Machine-learning estimates, not calculations

P63/mmc Mg(0001) on C2/m TaTe2(20-1) by estimated r²SCAN+rVV10 → W_sep 0.74 J/m^2
CuS(0001) on top of P(010) by estimated r²SCAN+rVV10 (remark: this method failed a lab check: work of separation) → W_sep 0.89 J/m^2
Ba5Ta4O15(0001) on top of Ba3P2O8(0001) by estimated r²SCAN+rVV10 → W_sep 1.44 J/m^2
Cmcm SrSn(111) on P63/mmc Mg(10-10) by estimated r²SCAN+rVV10 → W_sep 1.02 J/m^2
interface between La(001) and TaB(111) by estimated r²SCAN+rVV10 (remark: this method has passed no lab check, and failed one on pairs that react) → W_sep 2.97 J/m^2
Sr(10-11) on top of ZnCN2(100) by estimated r²SCAN+rVV10 (remark: this method failed a lab check: work of separation) → W_sep 1.18 J/m^2
InGaO3(11-20) on top of KMnF3(100) by estimated r²SCAN+rVV10 → W_sep 1.45 J/m^2
Cr3Si(110) on top of TiSi(001) by estimated r²SCAN+rVV10 → W_sep 4.57 J/m^2
ZrB2(10-11) on top of RbDyS2(10-14) by estimated r²SCAN+rVV10 (remark: this method failed a lab check: work of separation) → W_sep 1.36 J/m^2
interface between Pt3Sn(111) and ZrN(001) by estimated r²SCAN+rVV10 (remark: this method has passed no lab check, and failed one on pairs that react) → W_sep 2.88 J/m^2
RuO2(110) on top of Ni2In3(01-11) by estimated r²SCAN+rVV10 → W_sep 1.88 J/m^2
I4/m Nb4N5(100) on Im-3m Mo(100) by estimated r²SCAN+rVV10 → W_sep 3.78 J/m^2